Within ML-r2SCAN meta-GGA, amorphous Si24Sb66Te10 (remark: a learned potential made the glass) is found to have a static relative permittivity εr of 29.5.